Estimates, from a fitted model

# ML-estimated mean atomic volume [Å³ per atom]
NiH8N4Cl2 = 9.68
Ca2H3SbO6 = 10.92
Ag2C6FFeO3 = 15.67
BeCs6S4 [P63mc] = 35.7
Na2Ta2SO4F6 = 14.64
Au6H8N2O9F2 = 12.24
Mn0.25Ni0.75ZrF6 = 14.85
YbOI = 23.3
ZnMg3RbF9 = 12.43
AlDyS4 = 21.0
Li2Eu0.47K1.53Nb3O10 = 12.47
GaH10N2OF5 = 8.08
Au2In4O9 = 12.66
Al3Nb5 = 17.01
Al2H2W2SO11 = 11.91
Y6MgMn2Ge4Au7 = 20.3
V11H5F4NO = 9.43
Fe6H11C6N2Cl13 = 16.21
MgAg0.95Sb0.96Bi0.04 [I-4c2] = 22.6
SiPt6 = 14.80
Gd2AgH5C5BrCl = 13.88
Zn2AsClO4 [C2/c] = 14.63
SnTa2Cs2Se4 [Fddd] = 30.0
TeH6GaC2Cl3 = 16.55
MgEuIO3 = 17.35
TlAuH4 [Pnma] = 13.96
CuAlRbF6 = 13.54
Rh3F8 = 11.76
ZnVSm2Cl5O4 = 18.73
VS3 = 17.84
V2Sr2Te3O13 = 14.99
Ti2AgRb3O8 = 16.61